Surrogate-model predictions

compound; space group; system; method; result
fluorite-type NiSi2; -; Ag_Si bound to a nearest-neighbour Si vacancy; surrogate r2SCAN; energy barrier for diffusion (excluding formation) 1.79 eV
InGaAs2; P-4m2; Mo migration by the interstitial mechanism, ordered zinc-blende, charge 0; ML-predicted r2SCAN; kinetic barrier to long-range diffusion 0.71 eV
SiC; P63mc; Cr_C + V_C complex in charge state 0, 4H; ML-r2SCAN; migration barrier 4.46 eV
TiSi2; -; H_Si + V_Si complex, C54; surrogate r2SCAN; migration enthalpy 0.73 eV
Al2O3; R-3c; migration of interstitial Cl, corundum, charge +3; ML-estimated r2SCAN; kinetic barrier to long-range diffusion 2.71 eV
SnO; P4/nmm; Ti(i)^+2, tetragonal; ML-r2SCAN; kinetic barrier to long-range diffusion 1.04 eV
zinc-blende CdTe; -; vacancy-mediated C_Te (V_Te partner), q = -2; ML-HSE06; migration enthalpy 1.98 eV
BeO; P63mc; -1 state of vacancy-mediated Y_Be (V_Be partner), wurtzite; surrogate HSE06; migration barrier 2.43 eV
Sc2O3; Ia-3; vanadium migration by the interstitial mechanism, bixbyite, charge +2; surrogate DFT (r2SCAN); migration barrier 2.29 eV
In2O3; Ia-3; Re hopping via vacancies, bixbyite, on In's site, paired with a vacancy of In, charge -3; ML-r2SCAN; long-range migration barrier 2.84 eV
hexagonal La2O3; -; P_O bound to a nearest-neighbour O vacancy carrying total charge -1; ML-estimated r2SCAN; migration energy 2.82 eV
GaSb; F-43m; Au in interstitial configuration in the -1 charge state, zinc-blende; ML-r2SCAN; hopping barrier for long-range diffusion 0.61 eV
Si3N4; P63/m; migration of interstitial Hf, β-phase, charge +4; estimated HSE06; activation energy for migration 0.81 eV
ZnSe; F-43m; La interstitial in charge state +3, zinc-blende; estimated r2SCAN; kinetic barrier to long-range diffusion 1.27 eV
AlAs; F-43m; mobile interstitial Ru, q = +2, zinc-blende; ML-estimated HSE06; migration energy 1.62 eV
GaAs; -; Hf atom at an interstitial site carrying total charge +4, zinc-blende; surrogate r2SCAN; kinetic barrier to long-range diffusion 2.29 eV